* a-Hf₀.₇₅Ti₀.₁₃Y₀.₁₂O₁.₉₄: ML-r2SCAN+rVV10 (remark: a learned potential made the glass) density ρ 8.38 g/cm3
* Fe₀.₅₆Co₀.₂B₀.₁₈Zr₀.₀₆ metallic glass: ML-r2SCAN (remark: a learned potential made the glass) density ρ 7.53 g/cm3